Crystal & Functional & Remark & Predicted E$_g$ (Tauc) [eV] \\
\hline
a-Si$_{0.8}$Ca$_{0.2}$O$_x$N$_y$ (N/(N+O) = 0.14) & ML-r2SCAN with HSE06's shift & a learned potential made the glass; this method failed a lab check & 6.0 \\